Q: What does ML-r2SCAN give for SnRhPd2 in I4/mmm?
A: The E_form is -0.37 eV/atom.